These calculated values have been blurred a little, so none is exact

Task: estimate the approximate HSE result for N at the O position neighboring Sn at the Hf position in monoclinic HfO2 in P2_1/c, no. 14.
Answer: binding energy of the complex ((N_O-Sn_Hf) (q = +2) formed from N_O (q = +2) + Sn_Hf (q = 0), positive if bound) -0.06 eV